# ML estimates (not simulated directly)

[ML-RPBE] Cu2 Ge5 Ir4 La4 (0001) surface (P31m): adsorption energy of CO by RPBE = -1.64 eV
[ML-r2SCAN meta-GGA] NiCuGa2 (Fm-3m), (110) surface: adsorption energy of CH3 by r2SCAN = 1.00 eV
[an ML model of the study of adsorption in HSE06+D4 (starting from r2SCAN's structures)] Ag1 Se2 Y1 (0001) surface (P3̄m1): adsorption energy of CO by HSE06+D4 = -0.52 eV
[ML-r2SCAN meta-GGA] ZrSi2-type hafnium digermanide (110) surface: adsorption energy of O by r2SCAN = -1.26 eV
[ML-RPBE] Al7 O12 Sc1 (010) surface (Pc): adsorption energy of O by RPBE = 1.85 eV
[ML-RPBE] Ge2 Rh3 Zr1 (100) surface (C2/m): adsorption energy of O by RPBE = -0.73 eV
[ML-RPBE] Au1 Cu1 (110) surface (Pm3̄m): adsorption energy of S by RPBE = -0.56 eV
[ML-r2SCAN meta-GGA] Co9 Si4 Tb1 (101) surface (I4/mcm): adsorption energy of S by r2SCAN = -2.70 eV
[an ML model of the study of adsorption in HSE06 (starting from r2SCAN's structures)] Y3In2Sn4Te8As (Immm), (013) surface: adsorption energy of F by HSE06 = -1.03 eV
[an ML model of the study of adsorption in HSE06 (starting from r2SCAN+rVV10's structures)] BeRu2Pt10N4 (I4/mmm), (102) surface: adsorption energy of CO by HSE06 = -2.08 eV
[ML-RPBE] Ag4GaAl (P-1), (011) surface: adsorption energy of OH by RPBE = -0.51 eV
[ML-RPBE] Al5 Ir2 Y1 (001) surface (Immm): adsorption energy of CO by RPBE = -1.21 eV
[an ML model of the study of adsorption in HSE06+D4 (starting from r2SCAN's structures)] Gd4Hf3O12 (P-1), (100) surface: adsorption energy of H by HSE06+D4 = 1.02 eV
[ML-RPBE] Bi1 Co1 Pt6 Sc2 Si6 Y1 (112) surface (P4/mmm): adsorption energy of H by RPBE = -0.34 eV
[an ML model of the study of adsorption in HSE06 (starting from r2SCAN's structures)] NaY2CuSe4 (Cmcm), (001) surface: adsorption energy of H by HSE06 = 0.88 eV
[ML-RPBE] Ca3Zr3O8 (C2/m), (001) surface: adsorption energy of Cl by RPBE = -2.54 eV
[an ML model of the study of adsorption in HSE06+D4 (starting from r2SCAN's structures)] Al2 O7 Te2 (101̄) surface (C2/c): adsorption energy of F by HSE06+D4 = 1.36 eV
[ML-RPBE] In5 Mn1 Rh6 (010) surface (Cmmm): adsorption energy of H by RPBE = -0.29 eV
[ML-BEEF-vdW, on RPBE's structures] Au1 Mn2 N1 (101̄) surface (P2₁/m): adsorption energy of OH by BEEF-vdW = -0.29 eV
[ML-RPBE] Al1 Mg1 N3 Sr2 (100) surface (P2₁): adsorption energy of CO by RPBE = -1.30 eV
[ML-r2SCAN meta-GGA] CsRbLi2Cd2S4 (P-1), (110) surface: adsorption energy of H by r2SCAN = 1.16 eV
[ML-RPBE] Ni8 Sb7 (111) surface (Fm3̄m): adsorption energy of H by RPBE = -0.14 eV
[an ML model of the study of adsorption in HSE06 (starting from r2SCAN's structures)] Bi2 Se5 Sn2 (011̄3) surface (P3̄m1): adsorption energy of OH by HSE06 = 0.82 eV
[ML-RPBE] Ge1 O4 Ti1 (100) surface (I4̄): adsorption energy of CO by RPBE = -0.43 eV
[ML-RPBE] Ca2AgAu2 (Immm), (112) surface: adsorption energy of N by RPBE = 0.92 eV
[ML-RPBE] Nb6Co7 (R-3m), (0001) surface: adsorption energy of O by RPBE = -1.82 eV
[an ML model of the study of adsorption in HSE06 (starting from r2SCAN's structures)] SrGaAsO (Cmcm), (111) surface: adsorption energy of H by HSE06 = -0.05 eV
[ML-RPBE] Al4 La1 Y1 (111) surface (F4̄3m): adsorption energy of O by RPBE = -2.24 eV
[an ML model of the study of adsorption in HSE06 (starting from r2SCAN's structures)] Rh3 Sb1 Y1 (110) surface (I4mm): adsorption energy of H by HSE06 = -0.95 eV
[ML-r2SCAN meta-GGA] Mg3 Se1 Te2 (101̄1) surface (P3̄1m): adsorption energy of CO by r2SCAN = -0.53 eV
[ML-RPBE] C2 Mn7 Ni7 (101) surface (Pnma): adsorption energy of Cl by RPBE = -1.56 eV
[ML-RPBE] VMnNi2 (P4/mmm), (001) surface: adsorption energy of H by RPBE = -0.49 eV